Surrogate-model predictions

ML-predicted HSE06 gives one N atom in place of a host O atom adjacent to a single I atom replacing O in HfZrO4 (Pc) (an ordered alloy) (remark: shallow levels aren't counted) a E(+2/0) − E_VBM of 2.1 eV. ML-estimated HSE06 predicts that a nearest-neighbor pair of tantalum at an aluminum site and substitutional oxygen on the nitrogen sublattice in wurtzite AlN (remark: shallow levels aren't counted) has a transition level above valence band (+3/+2) of 2.64 eV. surrogate HSE06 predicts that a complex of a V_Si vacancy and a sodium atom at an interstitial site in low quartz (SiO2) (remark: shallow levels aren't counted) has a E(0/-1) − E_VBM of 2.73 eV. ML-predicted HSE06 predicts that Fe occupying one Al site in the first coordination shell of a single Cl interstitial in θ-Al2O3 (remark: shallow levels aren't counted) has a thermodynamic charge transition level (+2/+1) from the valence band of 0.32 eV. ML-predicted HSE06 gives the Nb_Hf-Cu_i complex in monoclinic HfO2 (P21/c) (remark: shallow levels aren't counted) an energy of the +3/+2 transition above the valence band top of 2.08 eV. ML-HSE06 predicts that Sn substituting for Zr immediately neighbouring the Ti_Zr substitutional defect in monoclinic ZrO2 (remark: shallow levels aren't counted) has an energy of the 0/-1 transition above the valence band top of 3.76 eV. surrogate HSE06 gives the 1NN complex of one H atom in an interstitial position with a single Be interstitial in diamond (remark: shallow levels aren't counted) a E(+1/0) − E_VBM of 2.42 eV. ML-HSE06 predicts that the nearest-neighbour pair of Cu at an interstitial site and the C_La substitutional defect in hexagonal La2O3 (P-3m1) (remark: shallow levels aren't counted) has a transition level above valence band (0/-2) of 3.82 eV. ML-HSE06 predicts that the Ga-on-Si substitution as a nearest neighbour of substitutional Fe on the C site in 4H-SiC (P63mc) (remark: shallow levels aren't counted) has a transition level above valence band (-1/-2) of 2.77 eV. ML-predicted HSE predicts that scandium incorporated on the gallium sublattice paired with an interstitial vanadium atom in wurtzite GaN (P63mc) (remark: shallow levels aren't counted) has an ε(+2/+1) − E_v of 2.08 eV. surrogate HSE06 predicts that K substituting for Ge as a nearest neighbour of substitutional B on the Ge site in rutile GeO2 (P42/mnm) (remark: shallow levels aren't counted) has a position of the +2/+1 level above the VBM of 0.12 eV. ML-HSE06 gives the Co_i-Cr_i complex in silicon (remark: shallow levels aren't counted) a +2/+1 level, VBM-referenced of 0.43 eV. estimated HSE06 predicts that As substituting for Zr paired with P on the Zr site in zircon (ZrSiO4) (remark: shallow levels aren't counted) has a transition level above valence band (-2/-4) of 5.84 eV. ML-HSE06 predicts that F on the N site paired with a vacant B site in hexagonal BN (remark: shallow levels aren't counted) has a position of the +1/0 level above the VBM of 2.47 eV. estimated HSE06 gives one H atom in an interstitial position paired with one N atom in an interstitial position at nearest-neighbour distance in hafnon (HfSiO4) (remark: shallow levels aren't counted) a location of ε(+4/+3) above the valence band edge of 0.58 eV. ML-HSE06 predicts that F on O's site next to Sn on La's site in rhombohedral LaAlO3 (remark: shallow levels aren't counted) has a E(+2/0) − E_VBM of 3.69 eV. estimated HSE06 gives the Mo_Ga substitutional defect paired with Zn substituting for Ga at nearest-neighbour distance in zinc-blende GaAs (F-43m) (remark: shallow levels aren't counted) a ε(+1/0) above the valence band maximum of 0.48 eV. surrogate HSE06 gives substitutional Ga on the Mg site and a single Cu interstitial side by side in periclase (MgO) (remark: shallow levels aren't counted) a transition level above valence band (+2/0) of 4.93 eV. surrogate HSE06 predicts that C on Sc's site next to Zr on Sc's site in bixbyite Sc2O3 (remark: shallow levels aren't counted) has an energy of the +2/0 transition above the valence band top of 3.98 eV. estimated HSE06 predicts that Al at an In site paired with a Cu interstitial in bixbyite In2O3 (remark: shallow levels aren't counted) has a transition level above valence band (+2/+1) of 1.58 eV. ML-HSE06 gives a nearest-neighbor pair of a Co_i interstitial and a Si_Ga substitution in β-Ga2O3 (remark: shallow levels aren't counted) an energy of the +3/+2 transition above the valence band top of 2.15 eV. surrogate HSE06 gives a nearest-neighbor pair of fluorine on the germanium site and a boron atom occupying a germanium site in zinc-blende SiGe (F-43m) (an ordered alloy) (remark: shallow levels aren't counted) a +1/0 level relative to the VBM of 0.48 eV. estimated HSE06 predicts that oxygen on the phosphorus site next to antimony replacing an indium atom in cubic InP (F-43m) (remark: shallow levels aren't counted) has a +1/0 level, VBM-referenced of 1.08 eV. surrogate HSE06 predicts that a nearest-neighbor pair of sodium on the titanium site and an Ag_Ti substitution in anatase (TiO2) (remark: shallow levels aren't counted) has a transition level for -1/-2 relative to the VBM of 1.28 eV.